ML-r2SCAN+rVV10 predicts that KBa4As3O (P213) has a conduction-band effective mass of 3.7 m_0.

ML-r2SCAN predicts that Ni3BeAlSi (P3m1) has an incompressibility of 192 GPa.

ML-BEEF-vdW, on RPBE's structures predicts that a (0 1 0) slab of orthorhombic CaP₂O₄ (Pbcm, #57) has a CO adsorption energy (BEEF-vdW) of -0.17 eV.

ML-r2SCAN predicts that orthorhombic BaCd₂BiSb (Pnma, #62) has an incompressibility of 38.2 GPa.

ML-HSE06 predicts that a-Si₀.₇₆Sc₀.₂₁Ti₀.₀₃O₁.₈₉ (remark: a learned potential made the glass) has an estimated Eg including tail states of 5.31 eV.

ML-DD-RSH-CAM predicts that a H interstitial (Hᵢ) in rhombohedral In₆TeO₁₂ (R3̄, #148) (remark: further charges may be stable) has a (0/+1) charge transition level above the VBM of 4.04 eV.

ML-r2SCAN gives BiZr31O64 (Cm) a formation enthalpy of -3.62 eV/atom.

ML-r2SCAN+rVV10 gives orthorhombic Tl₂Ni₃As₆F₃₈ (Fdd2, #43) (at 300 kelvin) a κL (isotopically pure) of 0.50 W/(m K).